ML-HSE06+SOC gives the interface of GaAs1−xPx (x = 0.1875) with InxAl1−xAs (x = 0.3125), pseudomorphic on In0.277Al0.723As(110) (remark: this method failed a lab check) a VBO (GaAs0.8125P0.1875 relative to In0.3125Al0.6875As) of 0.4 eV. ML-HSE06+SOC predicts that the interface of AlxGa1−xN (x = 0.4375) with InxAl1−xN (x = 0.1875), pseudomorphic on Al0.25Ga0.75N(0001) (remark: this method failed a lab check) has a VBO (Al0.4375Ga0.5625N relative to In0.1875Al0.8125N) of 0.0 eV. ML-HSE06+SOC gives Cd0.75Mg0.25Se/Hg0.5Mg0.5S0.25Te0.75 on Zn0.375Cd0.625Se(001) (remark: this method failed a lab check) a VBO (Cd0.75Mg0.25Se relative to Hg0.5Mg0.5S0.25Te0.75) of -0.9 eV. ML-HSE06+SOC predicts that the interface of InxAl1−xP (x = 0.0625) with AlxGa1−xP (x = 0.25), pseudomorphic on GaAs(001) (remark: this method failed a lab check) has a VBO (In0.0625Al0.9375P relative to Al0.25Ga0.75P) of -0.4 eV.